Quick answer: CdCa has a room-temperature ML-estimated heat of formation of -0.37 eV/atom.

Quick answer: MnSn6 has a room-temperature ML-estimated heat of formation of -0.08 eV/atom.